Approximate values from a learned model for possibly hypothetical materials (not first-principles results):

When C15H17FO4 (P-1) is calculated with ML-HSE06, the estimated band gap is 4.33 eV. We ran ML-HSE06 on Fr4MgP2 (R-3m) and found that its estimated band gap is 0.82 eV. We ran ML-DD-RSH-CAM with spin-orbit coupling on PbBa2Se4 (I-42d) and found that its estimated band gap is 1.71 eV. We ran ML-DD-RSH-CAM with spin-orbit coupling on C21H13CdNO4 (P-1) and found that its estimated band gap is 4.83 eV. When Li15Y6Ti2Au3S22 (Cm) is calculated with ML-HSE06, the estimated band gap is 2.15 eV. We ran ML-HSE06 on MnHfF8 (P1) and found that its estimated band gap is 4.07 eV. When BaZn2F6 (C2/m) is calculated with ML-HSE06, the estimated band gap is 6.81 eV. When BaBiF6 (P42/mcm) is calculated with ML-HSE06, the estimated band gap is 0.92 eV.